Cr$_{2}$CuTe$_{6}$Tl (No. 25) by ML-r2SCAN+rVV10 => E$_{form}$ -0.26 eV atom⁻¹
TaNb2Ni (P1), (010) surface by ML-r2SCAN+rVV10 => surface energy γ 2.78 J/m²